Values estimated by a neural network for possibly hypothetical materials (not simulated directly):

ML-r²SCAN+rVV10 run on MgZnO2 in #33, (110)-oriented surface finished: surface energy = 1.50 J/m²
ML-r²SCAN+rVV10 run on Cs4Ba2Se3O in Pm, (100) surface finished: surface energy = 0.29 J/m²
ML-r2SCAN meta-GGA run on Ta2Nb2N3 in #12, (20-1)-oriented surface finished: surface energy = 2.30 J/m²
ML-DFT (PBEsol) run on Zr4Zn2Se in #12, (111)-oriented surface finished: surface energy = 1.58 J/m²
ML-r2SCAN meta-GGA run on NbIn12As6 in #148, (0001)-oriented surface finished: surface energy = 0.31 J/m²
ML-r²SCAN+rVV10 run on RbYSeTe in R3m, (11-20) surface finished: surface energy = 0.58 J/m²
ML-r2SCAN meta-GGA run on Y2Ru3Ge5 in #72, (101)-oriented surface finished: surface energy = 1.37 J/m²
ML-r2SCAN meta-GGA run on Li2Cd4BeTe6 in #82, (100)-oriented surface finished: surface energy = 0.34 J/m²